Crystal & Symmetry & Method & Lead of parallel spins over the best other order [meV per magnetic atom] \\
\hline
SrVF$_{4}$ (strontium vanadium fluoride) & Cmc2$_{1}$, orthorhombic & ML-r2SCAN+U+rVV10 & -22 \\